Estimates for ideal, clean interfaces

cubic AuZn(100)/tetragonal CoSn<sub>2</sub>(110); estimated r2SCAN+rVV10; work of separation W<sub>sep</sub>: 2.2 J m⁻²
cubic SrTl(110)/cubic SrMg(111); estimated r2SCAN+rVV10; work of separation W<sub>sep</sub>: 1.1 J m⁻²
tetragonal AlInAs<sub>2</sub>(001) [zincblende (100)]/orthorhombic FeSe<sub>2</sub>(101); estimated r2SCAN+rVV10; work of separation W<sub>sep</sub>: 0.9 J m⁻²
Au(111)–antifluorite-type Li<sub>2</sub>O(110) interface; estimated r2SCAN+rVV10 (remark: this method failed a lab check: a work of adhesion's change between two substrates); work of separation W<sub>sep</sub>: 0.9 J m⁻²